Estimated by a model fitted to DFT

When I4/mmm TaNi2(110) on P63/mmc BaAgP(11-20) is calculated with ML-r2SCAN+rVV10 (remark: this method failed a lab check: work of separation), the interface separation energy is 2.32 J/m².
We ran ML-r2SCAN+rVV10 on the F-43m BP(100)/R-3m AgInO2(01-12) interface and found that its interface separation energy is 2.01 J/m².